Provenance: each value below was estimated by a machine-learned model emulating the named method, and none was calculated or measured. Some random noise has been added.

The work of separation (relaxed, with the impurity staying on whichever surface gives the lower energy) for rutile-type GeO2(101) coated with Ag(111), with a sheet density of 1.1e15 F atoms per cm² at the boundary (remark: not checked against measurements), according to surrogate r2SCAN, is 1.37 J/m2.
Our surrogate HSE06 estimate of the binding energy (cost of moving the two defects far apart, all species neutral) for the first-neighbour pair formed by a single Zr interstitial and a single P atom replacing Ge in germanium is 0.86 eV.
The short answer is that the surrogate HSE06 trap binding energy (last interstitial only, all species neutral, positive if trapped) for the complex formed when one Au atom in an interstitial position joins a vacancy with three P on neighbouring lattice sites in Si is 4.79 eV.
The predicted relaxed interfacial work of separation for Sc(0001) in contact with CrB-type VB(111) across an interface containing O impurities at 1.1e15 cm⁻² (remark: this method has passed no lab check, and failed one on pairs that react), using surrogate r2SCAN+rVV10, is 2.7 J/m2.
Surrogate r2SCAN work of separation (relaxed, with the impurity staying on whichever surface gives the lower energy) for Ca(111) in contact with Sc2O3(110) (bixbyite structure) across an interface containing C impurities at 2.2e14 cm⁻² (remark: not checked against measurements): about 0.9 J/m².
For the dopant segregation energy (positive if the dopant prefers the semiconductor interior to every interface site) of interstitial Hf at the interface of PdGa on Si(111) (remark: an idealized interface), surrogate r2SCAN yields -2.5 eV.
Note on an extra Li atom between lattice sites next to one C atom in place of a host Si atom in SiGe, ordered as zinc blende (the real alloy is random): defect binding energy (pair and separate parts all uncharged, positive means bound) with surrogate HSE06 is 0.43 eV.
Note that the surrogate r2SCAN work of separation (relaxed, with the impurity staying on whichever surface gives the lower energy) for a film of NiAl(110) on TiO2-ended cubic perovskite-type SrTiO3(001) with 6.6 atoms/nm² of B at the interface (remark: not checked against measurements) is 1.7 J/m².
If surrogate HSE06 is used for Pt on the Ge sublattice in the first coordination shell of an extra Nb atom between lattice sites in germanium (remark: all defects neutral), the resulting defect-defect binding energy is 1.7 eV.
Turning to In on the Ge sublattice at the Ge(001) face beneath a layer of CaGe (CrB type) (remark: an idealized interface), the surrogate r2SCAN interfacial segregation energy (energy at the preferred interface site, taking the semiconductor interior as zero) amounts to about -0.76 eV.
For reference, the surrogate HSE06 pair binding energy (energy of the isolated neutral defects minus that of the neutral pair) for the product of one vanadium atom in an interstitial position falling into a single vacancy in germanium is about 3.1 eV.
